# Approximate values from a learned model for real and hypothetical materials

| Crystal | Space group | System | Functional | Remark | Result |
|---|---|---|---|---|---|
| melt-quenched amorphous B<sub>26.8</sub>Si<sub>15.8</sub>O<sub>28.7</sub>N<sub>28.7</sub> | - | - | ML-r²SCAN with HSE06's shift | a learned potential made the glass; this method failed a lab check | estimated Tauc gap 4.86 eV |
| potassium metagallate | R-3m | - | ML-r²SCAN+U and HSE06 | - | low-frequency dielectric constant 11.5 |
| Al<sub>2</sub>B<sub>2</sub>F<sub>2</sub>O<sub>6</sub>Sn | I4<sub>1</sub>/amd | Bi<sub>Sn</sub> center | ML-r²SCAN with HSE06 band edges | further charges may be stable | transition level ε(0/-1) measured from the VBM 4.00 eV |
| Cs2TeSe4 | C2/m | - | ML-r²SCAN+rVV10 | - | shear modulus 10.9 GPa |
| GeNi<sub>3</sub>Si<sub>5</sub> | Cmce | - | ML-DFT (PBEsol) | - | formation energy per atom -0.40 eV/atom |
| Im-3m K(110) on P-3m1 SrMg2Sb2(0001) | - | - | ML-r²SCAN+rVV10 with HSE06 band edges | this method failed a lab check | E<sub>c</sub> − E<sub>F</sub> at the interface 0.19 eV |
| BaCa5As4 | C2/m | - | ML-DFT (r2SCAN) | - | high-frequency dielectric constant ε<sub>∞</sub> (r2SCAN) 7.51 |
| MgCu<sub>2</sub>(100) (Fd-3m) contact on SiO<sub>2</sub>(001) (P4<sub>3</sub>2<sub>1</sub>2) | - | - | ML-r²SCAN+rVV10 with HSE06 band edges | this method failed a lab check | E<sub>c</sub> − E<sub>F</sub> at the interface 2.56 eV |
| CaBa4 | Ia-3d | - | ML-DFT (r2SCAN) | - | K<sub>0</sub> 9.4 GPa |
| N<sub>4</sub>SiSnZn<sub>2</sub> | I-4 | - | ML-r²SCANh | - | low-frequency dielectric constant 10.0 |
| tungstia | Pbcn | Ni<sub>i</sub> center, Δμ at the growth limit of lowest defect ΔH<sub>f</sub> | ML-r²SCAN with HSE06 band edges | further charges may be stable | formation energy ΔE<sub>f</sub> with the Fermi level at the center of the bandgap -1.77 eV |
| amorphous C57Zr43 oxide | - | - | ML-r²SCAN+rVV10 | a learned potential made the glass | Young's modulus of elasticity 71 GPa |
| CuSc2TeO6 | P42/mnm | (100) surface | ML-r²SCAN+rVV10 | - | surface energy γ 0.79 J/m² |
| R-3 MgPSe3(0001) on I4/m Nb5Se4(110) | - | - | ML-r²SCAN+rVV10 | this method failed a lab check | work of interfacial separation 0.49 J/m² |
| WC/ZnO(10-10) contact | - | - | ML-DFT (r2SCAN) | - | areal energy density of the interface 2.41 J/m² |
| CuMnTe<sub>4</sub> | C2/m | - | ML-r²SCAN+rVV10 | - | estimated bandgap 0.00 eV |